Estimates, from a fitted model

Table. ML-estimated fundamental gap [eV].
Tl0.2Cs0.8PSe2, 1.87
SrH4C3SN3Cl, 4.33
YCdSO, 2.77
K0.99Li0.01SbO3, 4.04
Sb0.6Bi0.4SeI, 1.45
HgS2, 1.86
K2CdSn4O4N4, 2.08
Ga0.94Sb1.06Te0.015, 0.67
Al2Se2O, 3.90
SiC0.95N0.05, 2.66
BaCuSSe, 1.26
LiLaS2O6, 6.24
In6Te10O, 0.91
DyO14V5, 2.30
CuAlGaS4, 2.19
TlBiP2S0.6Se5.4, 1.34
KTa0.05Nb0.95O3, 3.16
Cs3Ta2SeS11, 2.06
KNdGeS4, 3.16
EuZnGeSe4 (Ama2, no. 40), 2.15
TiO1.9S0.1, 2.63
SbO0.6As0.4, 1.17
TaAg3S4, 2.61
O3N, 3.48